ML-DFT-r2SCAN gives Ba2InVO6 in P21/c an electronic permittivity of 5.57.
ML-HSEsol gives Tl2BaHfAs4 in I-42m an electronic permittivity of 12.7.
ML-HSE06, on the structure from r2SCAN gives ZnHfSe3 in R-3c an electronic permittivity in HSE06 of 8.4.
ML-DFT-HSE06 predicts that Cd3O2(SO4) in Cc has an electronic permittivity of 3.27.
ML-DFT-r2SCAN gives CaY3Ta9S2O23 in Iba2 an electronic permittivity of 6.49.
ML-DFT-r2SCAN predicts that MgGa2GeP4 in P-1 has an electronic permittivity by r2SCAN of 9.1.
ML-DFT-r2SCAN predicts that ReSiB3As4 in P3m1 has an electronic permittivity of 13.8.
ML-DFT-r2SCAN gives Ba5SnTePbS6 in Pm an electronic permittivity of 6.08.
ML-DFT-r2SCAN predicts that Nd2WO6 in I41/acd has an electronic permittivity of 4.16.
ML-DFT-r2SCAN gives In6GeSb2Se12 in P-1 an electronic permittivity of 10.3.
ML-HSE06, on the structure from r2SCAN predicts that La3GaO6 in R-3 has an electronic permittivity in HSE06 of 3.93.
ML-DFT-r2SCAN gives KCo3Fe(PO4)3 in Pnnm an electronic permittivity of 3.26.
ML-r2SCANh gives Ba9BiSb15O48 in R3 an electronic permittivity of 3.52.
ML-HSE06, on the structure from r2SCAN+U gives Mg4Ni2SiO8 in I4/mmm an electronic permittivity in HSE06 of 3.33.
ML-DFT-HSE06 gives Rb2Na2BiB3N4O18 in Pc an electronic permittivity of 2.46.
ML-DFT-r2SCAN gives Ba7SrSnBi4 in P-4 an electronic permittivity of 11.9.